Crystal; Space group; Case; Theory; Remark; Result
manganese sulfide (MnS); #225; (110) surface plane; ML-r2SCAN meta-GGA; -; ΔE_H* (r2SCAN) 0.98 eV
Nb6InSi; #187; -; ML-r2SCAN meta-GGA; -; estimated E_g 0.00 eV
Na3Mg3Hf6Ta2S14; #146; -; ML-DFT (PBEsol); -; modulus of rigidity 55 GPa
cubic Cs2TeBr6(100) with a tetragonal Mo5Si3(100) overlayer; -; -; ML-r2SCAN+rVV10 with HSE06 band edges; this method failed a lab check; Schottky barrier height for electrons 0.86 eV
Hf2FeNiBi2; #122; -; ML-r2SCAN meta-GGA; -; hole effective mass 1.46 m_e
Pmmn Cu3Al(100) on P-3m1 La2O3(0001); -; -; ML-r2SCAN+rVV10 with HSE06 band edges; this method failed a lab check; Schottky barrier height for electrons 2.01 eV
ZrO2 with a crystalline HfTiC2 metal gate; -; -; ML-r2SCAN meta-GGA; a learned potential made the glass; work of separation with slabs frozen at the interface geometry 2.05 J m⁻²
CH7F5N4Zr; Pnma; -; ML-r2SCAN+rVV10; -; electron effective mass 13.5 m_e
Rh2Sb/AlN(10-10); -; -; ML-r2SCAN with HSE06 band edges; this method failed a lab check; Schottky barrier height for electrons 3.16 eV
Be2PdGeO6; P21/c; -; ML-r2SCAN meta-GGA; -; static relative permittivity 12.6
CoZnGa; #74; -; ML-r2SCAN meta-GGA; -; intraband plasma frequency 2.90 eV
Y27Al13N20; #14; -; ML-r2SCAN meta-GGA; -; estimated E_g 0.00 eV